Estimates for ideal, clean interfaces

- P4/nmm CaHCl(001)/I41/amd ThCl4(001) interface: estimated r²SCAN+rVV10 W_sep 0.36 J m-2
- Fm-3m Rh2P(110)/Pm-3m CoGa(110) interface: estimated r²SCAN+rVV10 W_sep 3.67 J m-2
- Ccce AuSn4(010)/R-3m NaLuS2(0001) interface: estimated r²SCAN+rVV10 (remark: this method failed a lab check: work of separation) W_sep 0.4 J m-2
- P21 Te2O5(001)/P63/mmc MoS2(0001) interface: estimated r²SCAN+rVV10 W_sep 0.23 J m-2